Estimated by a model fitted to DFT

1. film of NbP(001) on InSb(110): surrogate r2SCAN+rVV10 (remark: this method failed a lab check: work of separation) work of separation 2.4 J/m²
2. film of Lu(10-10) on hexagonal MoTe2(0001): surrogate r2SCAN+rVV10 (remark: this method failed a lab check: work of separation) work of separation 1.54 J/m²
3. P63/mmc MnSb(10-11) on P63/mmc Ti2AlC(0001): surrogate r2SCAN+rVV10 work of separation 3.45 J/m²
4. P63/m Si3N4(0001) on R-3 BiI3(0001): surrogate r2SCAN+rVV10 work of separation 0.75 J/m²
5. film of W2C(101) on ZrH2(101): surrogate r2SCAN+rVV10 work of separation 3.19 J/m²
6. film of Pd4Se(110) on V6Si5(110): surrogate r2SCAN+rVV10 work of separation 4.4 J/m²
7. film of Ru(0001) on Ir(111): surrogate r2SCAN+rVV10 work of separation 6.3 J/m²
8. film of SnTe(100) on Ca4P2O(001): surrogate r2SCAN+rVV10 work of separation 1.02 J/m²
9. P42/nmc HfO2(001) on I4/mmm SnF4(001): surrogate r2SCAN+rVV10 work of separation 0.39 J/m²
10. film of Ti2N(110) on TlF3(010): surrogate r2SCAN+rVV10 (remark: this method failed a lab check: work of separation) work of separation 7.58 J/m²
11. film of Si2CN4(100) on TaRuSb(110): surrogate r2SCAN+rVV10 work of separation 1.68 J/m²
12. Fm-3m Rh(111) on P3121 IrGe4(0001): surrogate r2SCAN+rVV10 work of separation 3.72 J/m²
13. film of Cr(110) on MgGeO3(110): surrogate r2SCAN+rVV10 (remark: this method failed a lab check: work of separation) work of separation 1.8 J/m²
14. film of MgI2(0001) on MgO2H2(0001): surrogate r2SCAN+rVV10 work of separation 0.17 J/m²
15. film of WC(11-20) on trigonal GeO2(10-11): surrogate r2SCAN+rVV10 (remark: this method failed a lab check: work of separation) work of separation 2.45 J/m²
16. film of ZnO(10-10) on BP(100): surrogate r2SCAN+rVV10 work of separation 2.02 J/m²
17. film of LaCu2(0001) on AgAlTe2(110): surrogate r2SCAN+rVV10 (remark: this method failed a lab check: work of separation) work of separation 1.46 J/m²
18. film of MnAs(10-10) on MgAl2O4(100): surrogate r2SCAN+rVV10 (remark: this method failed a lab check: work of separation) work of separation 1.45 J/m²
19. film of NbB(111) on LaBr3(11-20): surrogate r2SCAN+rVV10 (remark: this method failed a lab check: work of separation) work of separation 0.78 J/m²
20. film of TiH2(101) on SrAg5(0001): surrogate r2SCAN+rVV10 work of separation 1.5 J/m²
21. film of HfSiO4(101) on Na2PtO2(010): surrogate r2SCAN+rVV10 work of separation 1.34 J/m²
22. P2/c ScNbO4(010) on I-42d SiO2(001): surrogate r2SCAN+rVV10 work of separation 2.48 J/m²
23. Pm-3n Nb3Au(111) on P-3m1 HfSe2(0001): surrogate r2SCAN+rVV10 (remark: this method failed a lab check: work of separation) work of separation 1.65 J/m²
24. film of MgCu2(110) on Ni3C(01-12): surrogate r2SCAN+rVV10 work of separation 3.67 J/m²